Learned estimates of DFT results.

Hf3PbO8 [P-1], interstitial Hf by ML-r2SCAN with HSE06 band edges (remark: further charges may be stable) => transition level above valence band (0/-1) 3.0 eV
Co₄NiIr₅ [R3m, No. 160] by ML-DFT (r2SCAN) => plasma frequency 5.5 eV